# Estimates from a network trained on simulations for real and hypothetical materials (not first-principles results)

Q: What does ML-r2SCAN on a learned potential's paths give for vacancy-mediated calcium self-diffusion in hexagonal Ca₂ZnP₂ (P6₃/mmc, hexagonal) (path: the easiest)?
A: The migration energy is 1.04 eV.

Q: What does ML-HSE06 on a learned potential's paths give for Se migration by the interstitial mechanism in HgZnSe2 (P-4m2) (path: the easiest)?
A: The migration energy is 0.26 eV.

Q: What does ML-r2SCAN on a learned potential's paths give for vacancy-mediated yttrium self-diffusion in cubic Y₂O₃ (Ia3̄, cubic) (ion charge: 3, path: the easiest)?
A: The migration energy is 2.49 eV.

Q: What does ML-r2SCAN+U on a learned potential's paths give for O migration by the vacancy mechanism in ZnCuTe2O4 (R-3m) (path: the easiest)?
A: The migration energy is 0.63 eV.

Task: estimate the ML-r2SCAN on a learned potential's paths result for Bᵢ diffusion in orthorhombic La₃ScB₇ (Cmcm, orthorhombic) (path: the easiest).
Answer: migration energy 0.60 eV

Task: estimate the ML-r2SCAN+U on a learned potential's paths result for vacancy-mediated scandium self-diffusion in trigonal ScCoTeO₆ (P312, trigonal) (ion charge: 3, path: the easiest).
Answer: migration energy 2.97 eV

Task: estimate the ML-r2SCAN+rVV10 on a learned potential's paths result for vacancy-mediated selenium self-diffusion in tetragonal InSn₂Se₃ (I4/mmm, tetragonal) (path: the easiest).
Answer: migration energy 0.79 eV

Q: What does ML-HSE06 on a learned potential's paths give for Si migration by the vacancy mechanism in GaSiAsO5 (P21) (charge: 3, path: the easiest)?
A: The migration energy is 2.07 eV.

Task: estimate the ML-HSE06 on a learned potential's paths result for vacancy-mediated oxygen self-diffusion in monoclinic CH₃NH₃AsO₂·H₂O (P2₁, monoclinic) (ion charge: -2, path: the easiest).
Answer: migration energy 0.82 eV

Task: estimate the ML-HSE06 on a learned potential's paths result for Srᵢ diffusion in hexagonal SrHfSi₃O₉ (P6̄c2, hexagonal) (ion charge: 2, path: the easiest).
Answer: migration energy 2.63 eV

Q: What does ML-r2SCAN on a learned potential's paths give for Nb migration by the interstitial mechanism in Nb2NiRh (P4/mmm) (path: the easiest)?
A: The migration energy is 0.39 eV.

Task: estimate the ML-r2SCAN+rVV10 on a learned potential's paths result for Cu migration by the vacancy mechanism in CaDyCuTe3 (Cmcm) (charge: 1, path: the easiest).
Answer: migration energy 1.13 eV